Output of a DFT surrogate for materials that may not exist (not simulated directly)

We ran ML-r2SCAN+rVV10 on Si2S3Cl2 (001) [C2/m, No. 12] and found that its IP is 6.91 eV.